Machine-learning estimates, not calculations

compound  symmetry  case  method  remark  result
wurtzite GaN  -  Br_N substitution paired with substitutional Sn on the Ga sublattice  ML-predicted HSE06  -  binding energy at E_F = mid-gap -1.36 eV
polar orthorhombic HfO2  -  nearest-neighbor pair of Si in place of one Hf atom and Mo substituting for Hf  surrogate HSE06  -  binding energy when E_F lies at the host's own trapped hole's level 0.27 eV
α-quartz SiO2  P3221  O_i interstitial beside a N atom at an interstitial site  surrogate HSE06  shallow levels aren't counted  0/-1 ionization level above the VBM 4.05 eV
fluorite CaF2  -  nearest-neighbor pair of a H interstitial and a Ti atom occupying a Ca site  ML-estimated HSE06  shallow levels aren't counted  transition level for 0/-1 relative to the VBM 7.59 eV
hafnon, HfSiO4  -  Sn on Hf's site next to a vacancy of Si  ML-HSE06  -  binding energy with the Fermi level at the valence band's top 0.23 eV
hexagonal La2O3  -  complex of phosphorus at a lanthanum site and a Na_i interstitial  ML-estimated HSE06  shallow levels aren't counted  ε(-2/-3) − E_V 4.84 eV
Si2N2O  Cmc21  Ge_Si-C_i pair  ML-estimated HSE06  shallow levels aren't counted  transition level for -1/-2 relative to the VBM 4.35 eV
3C-SiC  -  Ag_C substitutional defect immediately neighbouring the Sn_C substitutional defect  ML-estimated HSE06  -  defect-pair binding energy for Ag_C(+1) + Sn_C(+1) → Ag_C–Sn_C(+2) 0.74 eV